Properties predicted by machine learning (not calculations).

We ran ML-HSE06 on BaBiBr6 (space group P-1) and found that its electronic permittivity is 4.47.

We ran an ML model of a dielectric-dependent hybrid + SOC on PbZr0.25Sn0.75O3/Ba0.5Sr0.5Zr0.25Hf0.75O3 on SrTiO3(001) (remark: this method failed a lab check) and found that its electron barrier from the first layer into the second is 1.50 eV.

When monoclinic Cu$_2$Pd (space group C2/m, #12) is calculated with ML-r2SCAN, the shear modulus is 51 GPa.

We ran ML-r2SCAN on monoclinic Bi$_2$Te$_4$O$_{11}$ (space group C2/c, #15) and found that its static dielectric constant is 34.1.

When the I$\bar{4}$3m Li$_3$NbO$_4$(100)/P4$_2$/mnm TiO$_2$(100) interface is calculated with ML-r2SCAN+rVV10 with HSE06 band edges, the valence offset (film less substrate) is -0.40 eV.

When amorphous aluminum barium silicon strontium oxynitride (Ba/(Al+Ba+Si+Sr) = 0.25, Si/(Al+Ba+Si+Sr) = 0.16, Sr/(Al+Ba+Si+Sr) = 0.05, N/(N+O) = 0.22) is calculated with ML-r2SCAN (remark: a learned potential made the glass), the static dielectric constant is 10.7.

We ran ML-r2SCAN+rVV10 with HSE06 band edges on a cobalt-for-thulium substitution in rhombohedral RbTmS₂ (space group R3̄m, rhombohedral) (under the most favorable growth conditions for the defect) (remark: further charges may be stable) and found that its formation energy with Fermi level in mid gap is 1.46 eV.

When Ir in the Au matrix (T = 400 K) is calculated with ML-r2SCAN, the free energy of segregation to grain boundaries is -0.07 eV.

When triclinic Fe$_7$Li$_5$O$_3$F$_{13}$ (space group P1, #1) is calculated with ML-r2SCAN+U, the bulk modulus is 82 GPa.

We ran ML-r2SCAN+U on TlCoF4 (space group C2/c) and found that its shear modulus is 17.4 GPa.

When a-Zr$_{0.57}$Ge$_{0.18}$W$_{0.15}$Nb$_{0.1}$O$_{2.2}$ is calculated with ML-r2SCAN+rVV10 (remark: a learned potential made the glass), the Young's modulus is 92 GPa.

When the (001) surface plane of orthorhombic GaLa$_3$OS$_5$ (space group Pnma, #62) (from the bulk band edges) is calculated with ML-r2SCAN, the ionization potential is 6.44 eV.

We ran ML-r2SCAN+rVV10 on AgMg(110) on BaF$_2$(110) (remark: this method failed a lab check) and found that its work of separation is 0.56 J/m².

When tetragonal Ga$_2$RhHf$_2$ (space group P4/mbm, #127) is calculated with ML-r2SCAN, the formation energy is -0.74 eV/atom.

We ran ML-r2SCAN on a neutral niobium-site vacancy (V$_\text{Nb}$) in monoclinic Nb$_2$Ba$_4$S$_9$ (space group P2$_1$/c, #14) (niobium-rich environment) and found that its formation energy is 5.37 eV.

We ran ML-r2SCAN on amorphous Ba64Zn21Ca15 oxide (remark: a learned potential made the glass) and found that its static dielectric constant is 16.7.